Machine-learning estimates, not calculations

| formula | functional | remark | work per unit area to separate the interface into two free surfaces [J/m2] |
|---|---|---|---|
| Ta2C (01-11) [P-3m1]/Sr2Si (001) [Pnma] | ML-r2SCAN+rVV10 | this method failed a lab check: work of separation | 1.63 |
| Fm-3m SrS(100) on P63mc CuI(10-10) | ML-r2SCAN+rVV10 | - | 0.45 |